Surrogate-model predictions for real and hypothetical materials.

With ML-r2SCAN, we obtain for melt-quenched amorphous 88.9GeO₂–11.1Al₂O₃ (mol%) (remark: a learned potential made the glass) an energy of formation per atom of -2.28 eV per atom. With ML-r2SCAN+rVV10, we obtain for ScKTeSe (space group P1) a predicted E_g of 1.28 eV. Calculations on MnPt8Cu2 (space group C2/m) with ML-r2SCAN yield a Drude plasma frequency of 2.98 eV. With ML-r2SCAN, we obtain for Sc4Rh7Pd6 (space group Im-3m) a predicted E_g of 0.00 eV.